Surrogate-model predictions

| Formula | Symmetry | Case | Theory | Remark | Result |
|---|---|---|---|---|---|
| 3C-SiC | - | interstitial Mn atom paired with an extra H atom between lattice sites at nearest-neighbour distance | surrogate HSE06 | shallow levels aren't counted | ε(+1/0) − E_V 1.66 eV |
| MoS2 | P63/mmc | Sc_i with charge +1, bulk 2H | surrogate r2SCAN | - | rate-limiting migration barrier 1.41 eV |
| HfO2 | Pca21 | Ca on the Hf site next to Lu in place of one Hf atom | surrogate HSE06 | shallow levels aren't counted | ε(+1/0) − E_V 0.61 eV |
| zinc-blende ZnSe | - | first-neighbour pair formed by Si substituting for Zn and the Ge-on-Zn substitution | ML-HSE06 | shallow levels aren't counted | energy of the +2/0 transition above the valence band top 2.03 eV |